{"formula": "Mg₂GaB₁₅P₂Pd₄", "sg": "I4̄3m", "xc": "ML-r²SCAN", "magnetization M [μB/atom]": 0.000}
{"formula": "La₃AgMnS₇", "sg": "P6₃", "xc": "ML-r²SCAN", "frequency of the highest phonon mode [cm⁻¹]": 363}
{"formula": "Y2ZnPtO6", "sg": "R-3", "xc": "ML-r²SCAN", "frequency of the highest phonon mode [cm⁻¹]": 679}
{"formula": "CsFeSi₂O₆", "sg": "P4₂/mmc", "xc": "ML-r2SCAN+U", "mean-field ordering temperature [K]": 33}
{"formula": "Ge4N", "sg": "Pm-3m", "xc": "ML-r²SCAN", "vibrational energy at 0 K [meV/atom]": 39.7}
{"formula": "Sr₂RhTaO₆", "sg": "P6₃/mmc", "xc": "ML-r²SCAN", "electronic contribution to the polarizability [Å³ per formula unit]": 18.4}
{"formula": "Mg2Fe5GaP2", "sg": "P4/mbm", "xc": "ML-r²SCAN", "real part of the dielectric function at 633 nm": 0.6}
{"formula": "Na₃Al₅Cu₂Te₁₀", "sg": "Cc", "xc": "ML-r2SCAN+rVV10 and r2SCAN", "maximum longitudinal piezoelectric voltage coefficient [mV m/N]": 42}